Neither calculated nor measured, every value below is a machine-learned model's estimate of what the named method would find. Some random noise has been added.

For reference, the ML-predicted HSE06 pairwise binding energy for the Au-on-Al substitution in the first coordination shell of a single S interstitial in θ-Al2O3 (remark: all defects neutral) is 2.0 eV.
At the ML-predicted r2SCAN+rVV10 level, the interfacial work of separation for the Sb(0001)/C-ended W2C(110) (ζ-Fe2N structure) interface after the addition of H at 3.3 atoms per nm² (remark: this method has passed no lab check, and failed one on pairs that react) is about 1.1 J/m2.
With ML-predicted r2SCAN+rVV10, the work of separation after relaxation for the Sb(0001)/La2SiO5(100) (X1 oxyorthosilicate structure) stack with 7.6e14 atoms/cm² of Cl between the layers (remark: this method failed a lab check: a work of adhesion's change between two substrates) is 0.7 J/m².
The relaxed work of separation (cost per unit area of detaching the film, with the impurity on the more favourable face) for Pt(001) bonded to Li-ended γ-LiAlO2-type LiAlO2(101) with O at an areal density of 4.8 nm^-2 in between (remark: this method failed a lab check: a work of adhesion's change between two substrates), according to ML-predicted r2SCAN+rVV10, is 1.1 J/m2.
The value we adopt for the ML-predicted r2SCAN work of separation of TiAl(101) on X1 oxyorthosilicate-type La2SiO5(-101) with O at 0.90 monolayer coverage between them (remark: not checked against measurements) is 0.89 J/m².
In the ML-predicted r2SCAN description of In substituting for Ge placed at the Zr (hcp)-on-Ge(001) interface (remark: an idealized interface), the segregation energy (energy change on moving the dopant from inside the semiconductor to its most stable interface site) is about -0.64 eV.
If you need the pairwise binding energy for a single vanadium interstitial with substitutional F on the Si site as its nearest neighbour in SiGe (remark: all defects neutral), ML-predicted HSE06 gives 2.1 eV.
Applied to an extra vanadium atom between lattice sites at the junction of Ni2Si (Co2Si type) and Ge(001) (remark: an idealized interface), ML-predicted r2SCAN gives the segregation energy (final minus initial energy as the dopant leaves the semiconductor interior for the best interface site) as -2.5 eV.
Estimated interfacial work of separation for an overlayer of Pd(111) on polar orthorhombic hafnia-type HfO2(110) with Cl at 0.55 monolayer coverage at the buried interface (remark: this method failed a lab check: a work of adhesion's change between two substrates) (ML-predicted r2SCAN+rVV10): about 1.04 J/m².
In the case of one Nb atom in an interstitial position and the Pd_Y substitutional defect on neighbouring sites in Y2O3, the complex binding energy (sum of the two neutral formation energies minus that of the neutral pair) from ML-predicted HSE06 is 5.73 eV.
